Estimates for ideal, clean interfaces

estimated r²SCAN+rVV10 gives the CoPt (001) (P4/mmm)/Ta5N6 (0001) (P63/mcm) interface a work of separation of 3 J/m².
estimated r²SCAN+rVV10 predicts that tin (100) in contact with sodium chloride (001) (remark: this method failed a lab check: a work of adhesion's change between two substrates) has a work of separation of 0.3 J/m².
estimated r²SCAN+rVV10 predicts that the TiGa3 (112) (I4/mmm)/PdCoO2 (01-15) (R-3m) interface has a work of separation of 3.1 J/m².
estimated r²SCAN+rVV10 predicts that Pm-3n V3Ge(100) on P-3m1 La2O3(0001) (remark: this method failed a lab check: work of separation) has a work of separation of 1.8 J/m².
estimated r²SCAN+rVV10 predicts that the gold (111) (Fm-3m)/lanthanum (100) (Fm-3m) interface has a work of separation of 3.1 J/m².
estimated r²SCAN+rVV10 predicts that the titanium carbide (100) (Fm-3m)/Pd3Sn (110) (Pm-3m) interface has a work of separation of 2.4 J/m².
estimated r²SCAN+rVV10 gives the copper(II) sulfide (0001) (P63/mmc)/gallium phosphide (111)A (F-43m) interface (remark: this method failed a lab check: work of separation) a work of separation of 1.2 J/m².
estimated r²SCAN+rVV10 gives the magnesium telluride (10-10) (P63mc)/tellurium dioxide (110) (P41212) interface a work of separation of 0.7 J/m².
estimated r²SCAN+rVV10 predicts that I4/mcm CuAl2(110) on Pm-3m YPt3(110) has a work of separation of 4.9 J/m².
estimated r²SCAN+rVV10 gives the PtSn (10-10) (P63/mmc)/lanthanum oxide (0001) (P-3m1) interface (remark: this method failed a lab check: work of separation) a work of separation of 0.7 J/m².
estimated r²SCAN+rVV10 gives Cmcm ScSi(111) on Fm-3m VN(100) a work of separation of 1.6 J/m².
estimated r²SCAN+rVV10 gives Pm-3m TbMg(111) on Cmcm CaTi2O4(001) a work of separation of 2.2 J/m².